Surrogate-model predictions for possibly hypothetical materials (not simulated directly):

Formula; Space group; Theory; Interband contribution to ε_2 at 1.5 eV
ZnCoRuGe; F-43m; ML-r2SCAN; 24
Sc₃Si₂; P4/mbm; ML-r2SCAN; 17
TiRh₄Zn₂Sn; P4/mmm; ML-r2SCAN; 22
IrBi3Al; Cmcm; ML-r2SCAN; 26
V₁₁Al; Immm; ML-r2SCAN; 29
La₂MgRh₃Pb₄; P4̄m2; ML-r2SCAN; 16
AlIn₄Ga; C2/c; ML-r2SCAN; 42
Zr₄PdAg; P4/mcc; ML-r2SCAN; 30
Ba₂Sr₃Zn₂; Cmmm; ML-r2SCAN; 13
Ba₂ZrAlO; P4/mmm; ML-r2SCAN; 19
Ag8ZnPt2; C2/m; ML-r2SCAN; 12
BaRuZn2Sn; P4/mmm; ML-r2SCAN; 7
La₂IrTmP₂; P6̄m2; ML-r2SCAN; 14
ZrAu₂Zn₂; Cmcm; ML-r2SCAN; 24
Hf₆Mn₂Zn₂Si₃Ni₈; P4bm; ML-r2SCAN; 27
NiOsSb₄; P2/m; ML-r2SCAN; 16
LaRh₂Si; Cmcm; ML-r2SCAN; 26
YHfSc5In2NiP6; P-42m; ML-r2SCAN; 15
ScZnGe2; I4/mmm; ML-r2SCAN; 26
SrRu₂Al₁₀; Cmcm; ML-r2SCAN; 26
Cr₃Fe₄Ni₂B₁₈; I4mm; ML-r2SCAN; 25
SmPd₅Si; P4/mmm; ML-r2SCAN; 22
Sc₄RhMo₃; I4/mmm; ML-r2SCAN; 21
Ti3VNi12; P4/mmm; ML-r2SCAN; 52